Surrogate-model predictions

diamond cubic Si, As on the Si sublattice as a nearest neighbour of an interstitial Cr atom by estimated HSE06 (remark: shallow levels aren't counted) => ε(+1/0) − E_V 1.1 eV
polar orthorhombic HfO2, nearest-neighbor pair of a vacant hafnium site and substitutional nitrogen on the oxygen sublattice by ML-predicted HSE06 (remark: shallow levels aren't counted) => position of the 0/-1 level above the VBM 2.5 eV
4H-SiC, beryllium replacing a silicon atom next to indium substituting for carbon by ML-estimated HSE06 (remark: shallow levels aren't counted) => position of the +3/+2 level above the VBM 0.04 eV
wurtzite GaN (P63mc), vacant N site beside an Y_Ga substitution by estimated HSE06 (remark: shallow levels aren't counted) => ε(+2/+1) above the valence band maximum 0.49 eV
wurtzite AlN, substitutional Mn on the Al site adjacent to the Zr_Al substitutional defect by ML-estimated HSE06 (remark: shallow levels aren't counted) => +2/+1 level, VBM-referenced 0.77 eV